Properties predicted by machine learning for real and hypothetical materials.

With ML-r2SCAN, we obtain for triclinic Cu8Al13TaMg2 (#1) a lowest-energy plasmon of 16 eV.
With ML-r2SCAN, we obtain for tetragonal In2Ru5Ti6 (#139) a site magnetic moment (max.) of 0.36 μ_B.
With ML-r2SCAN, we obtain for hexagonal Ir2V2Ba16O5 (#187) an elastic stiffness C44 of 10 GPa.
Calculations on a film of CsCl-type NdZn(110) on tetragonal ZrAl3(001) with ML-r2SCAN+rVV10 yield a contact potential difference Φ(NdZn) − Φ(ZrAl3) of -0.9 eV.
Calculations on rhombohedral PtCu2Co2Zr4Mg (#166) with ML-r2SCAN yield a μ_0M of 0.01 T.
With ML-r2SCAN, we obtain for monoclinic ZnY2Si (#11) a ρλ figure of merit along the worst transport axis of 36 ×10⁻¹⁶ Ω m².
Calculations on monoclinic NpTaNa2N4 (#10) with ML-r2SCAN yield an energy separation to the next conduction band of the same spin of 0.2 eV.
Calculations on orthorhombic ordered CsSe0.5S0.5 (#44) with ML-HSE06 yield a predicted E_g (direct) of 2.6 eV.
Calculations on Ti3Sb5Si4 (Pm) with ML-r2SCAN yield a lowest-energy plasmon of 18 eV.
With ML-r2SCAN+rVV10, we obtain for triclinic C12H12I2O16Yb2 (#2) an E_form (SOC) of -1.1 eV atom⁻¹.
With ML-r2SCAN, we obtain for SrAu2InAl (P4/nmm) a cohesive energy with SOC of 3.6 eV atom⁻¹.
With ML-HSE06 + SOC, we obtain for In0.625Al0.375As/In0.8125Al0.1875P on GaP0.25Sb0.75(001) a predicted band gap of In0.8125Al0.1875P of 1.6 eV.